The numbers that follow are not calculations or measurements: all are machine-learned estimates of what the specified method would give. Some random noise has been added.

In estimated HSE06, the pair binding strength (energy by which the neutral pair lies below its separate neutral constituents) associated with an interstitial B atom as a nearest neighbour of the Te-on-As substitution in InGaAs2 is 0.7 eV.
The short answer is that the estimated r2SCAN bulk-to-interface transfer energy (dopant energy at the best interface site minus that in the semiconductor) for H at an interstitial site sitting between the PtPb4 (relaxed from COD 1539051) film and the Ge(111) surface (remark: an idealized interface) is -1.2 eV.
[estimated HSE06] The pair binding energy for the nearest-neighbour pair of a single Ta atom replacing Ge and Ni substituting for Ge in SiGe, ordered as zinc blende (the real alloy is random) (remark: all defects neutral) is 1.54 eV.
Method: estimated HSE06; property: binding energy; structure: the Sc_i defect in the first coordination shell of the Pd-on-Zn substitution in ZnTe (remark: all defects neutral); value: 2.31 eV.
In the estimated HSE06 description of the Y-on-Ga substitution in the first coordination shell of the Fe interstitial in zinc-blende GaP (remark: all defects neutral), the defect-pair binding energy is 0.5 eV.
Estimated impurity-modified work of separation for the Cu(111)/TaN-ended ε-TaN-type TaN(11-21) interface with 4.3 P atoms per square nanometre (remark: this method has passed no lab check, and failed one on pairs that react) (estimated r2SCAN+rVV10): 2.8 J/m2.
For the work of separation (relaxed, with the impurity staying on whichever surface gives the lower energy) of the Ga(010)/TiSi(001) (FeB structure) stack with F at 2.5 atoms per nm² between the layers (remark: not checked against measurements), estimated r2SCAN yields 1.1 J/m².
Checked the estimated r2SCAN+rVV10 impurity-modified work of separation for the Cr(110)/β-silicon nitride-type Si3N4(10-10) interface after the addition of O at a coverage of 0.44 ML (remark: this method failed its lab check) and got 1.6 J/m2.
For an overlayer of Hf(0001) on FeSi-type CoSi(001) with 1.0e15 Mg atoms per square centimetre at the buried interface (remark: not checked against measurements), we find the estimated r2SCAN separation energy per unit area (after relaxation, impurity kept on the side that minimizes the energy) to be about 2.3 J/m².
Note on V3Ir on Si(001) with an extra Fe atom between lattice sites at the interface (remark: an idealized interface): dopant segregation energy (best interface site relative to the semiconductor interior, negative if the interface is preferred) with estimated r2SCAN is about -3.0 eV.
Modelling Cd occupying one Si site and H occupying one Ge site side by side in SiGe, ordered as zinc blende (the real alloy is random) with estimated HSE06, one finds that the binding energy (separated minus paired, all defects neutral) is about 2.0 eV.
The estimated r2SCAN+rVV10 interfacial work of separation for Ir(111) bonded to anti-CdI2-type Ta2C(0001) with an amount of N equivalent to 0.56 ML in between (remark: this method has passed no lab check, and failed one on pairs that react) is 2.48 J/m2.
Estimated HSE06 puts the neutral binding energy (referenced to the two isolated neutral defects, positive if pairing is favoured) for the nearest-neighbour pair of Au substituting for Sn and an extra Cu atom between lattice sites in litharge-type SnO at 0.7 eV.
We report the estimated r2SCAN+rVV10 relaxed interfacial work of separation for the Ni(111)/ZrO2(001) (baddeleyite structure) junction incorporating an amount of B equivalent to 0.60 ML (remark: this method failed a lab check: a work of adhesion's change between two substrates) as 1.91 J/m².
The estimated HSE06 functional places the neutral-pair binding energy for the La-on-Hf substitution and one O atom in an interstitial position side by side in monoclinic HfO2 at 0.8 eV.
The estimated HSE06 value of the pairwise binding energy for tetragonal SrTiO3 with Ni occupying one Sr site sitting right next to Ta occupying one Ti site (remark: all defects neutral) is 0.3 eV.
For reference, the estimated HSE06 pair binding strength (energy by which the neutral pair lies below its separate neutral constituents) for Mn at an interstitial site with the Sn-on-Si substitution as its nearest neighbour in SiGe, ordered as zinc blende (the real alloy is random) is 0.3 eV.
